# Neural-network predictions for possibly hypothetical materials (not simulated directly)

a-TiO1.71N0.19/Ge insulator-semiconductor interface
functional: ML-r2SCAN with hybrid band edges
remark: a learned potential made the glass; this method failed a lab check
barrier height for electrons going from Ge to Ti1O1.71N0.19: 0.91 eV

ZnGa4ON4 in Cmc21, (010) surface
functional: ML-r2SCAN
specific surface energy: 1.52 J m⁻²

H20C9N9 in P21/c, temperature: 300
functional: ML-r2SCAN+rVV10
lattice contribution to the thermal conductivity at 300 K (directional average, single isotope per element, r2SCAN + BTE): 1.46 W/m·K

CuBa4CoO6 in P1
functional: ML-r2SCAN+U
enthalpy of formation: -2.30 eV atom⁻¹